Estimated by a model fitted to DFT

C2/c Cu6Sn5(001) on Cmc21 Gd3GaO6(110) was studied in ML-r²SCAN+rVV10 (remark: this method failed a lab check: work of separation), where its work of separation (WoS) equals 0.94 J/m2.
hexagonal Co(10-10)/BaSiF<sub>6</sub>(11-20) was studied in ML-r²SCAN+rVV10 (remark: this method failed a lab check: work of separation), where its work of separation (WoS) equals 0.38 J/m2.
Within ML-r²SCAN+rVV10, CuAl<sub>2</sub>(211)/CsPbCl<sub>3</sub>(100) (remark: this method failed a lab check: work of separation) is found to have a work of separation (WoS) of 0.64 J/m2.
CoPt(001)/Ti<sub>3</sub>AlN(100) was studied in ML-r²SCAN+rVV10, where its work of separation (WoS) equals 4.63 J/m2.